compound, symmetry, theory, rms band velocity at the Fermi level [×10⁵ m/s]
Ni8ZrY3, "R3m, No. 160", ML-r²SCAN, 2.66